| compound | symmetry | system | functional | work function [eV] |
|---|---|---|---|---|
| cubic Zr | Im-3m, cubic | (211) surface | ML-r²SCAN | 3.48 |
| trigonal Zr3C2 (zirconium carbide) | P-3m1, trigonal | (01-17) surface | ML-r²SCAN | 3.37 |
| monoclinic La-Hg-Bi compound La2Hg2Bi3 | C2/m, monoclinic | (001) surface | ML-r²SCAN+rVV10 | 4.15 |
| orthorhombic Cs2Rh2MnGe3 (cesium rhodium manganese germanide) | Cmcm, orthorhombic | (010) surface | ML-PBEsol | 1.48 |